Estimates for ideal, clean interfaces

surrogate r2SCAN+rVV10 predicts that P4/nmm SnO(001) on R-3m RbLaO2(0001) has a work of separation (WoS) of 0.2 J m⁻².

surrogate r2SCAN+rVV10 predicts that Fm-3m TbTe(100) on I4/mmm CaO2(001) (remark: this method failed a lab check: work of separation) has a work of separation (WoS) of 2.63 J m⁻².

surrogate r2SCAN+rVV10 predicts that Ama2 Sr2GeSe4(010) on Fm-3m Cs2PtCl6(110) has a work of separation (WoS) of 0.37 J m⁻².

surrogate r2SCAN+rVV10 predicts that a La(001) coating on rock salt-structured HfN(110) (remark: this method has passed no lab check, and failed one on pairs that react) has an interfacial cleavage energy of 2.96 J m⁻².

surrogate r2SCAN+rVV10 gives CaTi₂O₄(001) on a Hf₃AlN(001) substrate a work of separation (WoS) of 2.5 J m⁻².

surrogate r2SCAN+rVV10 gives Fm-3m LaS(100) on P42/mnm ZnF2(100) (remark: this method failed a lab check: work of separation) a work of separation (WoS) of 1.17 J m⁻².

surrogate r2SCAN+rVV10 gives V₂GaC(0001) on a BaSiN₂(010) substrate (remark: this method failed a lab check: work of separation) a work of separation (WoS) of 0.71 J m⁻².

surrogate r2SCAN+rVV10 gives TmAu(111) on a TaAs(001) substrate a work of separation (WoS) of 3.03 J m⁻².